Estimates, from a fitted model

Columns: ML-estimated fusion temperature [K]; ML-estimated thermal conductivity [W/mK]; ML-estimated Debye temperature θ_D [kelvins]
tetragonal K0.98Li0.02O4Re [I41/a] | 818 2.03 216
CsSnTeOs | 1203 1.69 131
Cs5LaPtCl10 | 868 0.399 136
Cs3CeI6 | 915 0.481 98.9
Ca0.99Er0.01F2.005 | 1679 8.5 508
Ce5Si3 | 1601 1.50 222
Tl3LiAs4Se8 | 657 0.499 155
LuTe2 | 1612 18.9 197